{"compound": "Sc4TaNi8B5Au2", "space_group": "P4/mmm", "method": "ML-DFT-r2SCAN", "reflectivity for light of wavelength 633 nm [%]": 54.3}
{"compound": "SrCa2GeS4", "space_group": "P4mm", "method": "ML-r2SCAN+rVV10", "energy offset of the second conduction band from the first [eV]": 0.63}
{"compound": "Y2Cu2Sn", "space_group": "Cmmm", "method": "ML-DFT-r2SCAN", "resistivity–mean free path product along the worst axis [×10⁻¹⁶ Ω m²]": 20.8}
{"compound": "Rb8Ba2YI15", "space_group": "Cc", "method": "ML-DFT-HSE06", "predicted smallest valence-to-conduction band separation at the same k-point [eV]": 4.64}